Surrogate-model predictions (not calculations):

At the ML-r2SCAN meta-GGA level, orthorhombic CuK2F6 in Cmce shows a CBM effective mass of 9 m_e.
According to ML-r2SCAN meta-GGA, the tetragonal Ru2Cu5Eu3S3O9(001) surface in P4/nmm has a WF of 5.0 eV.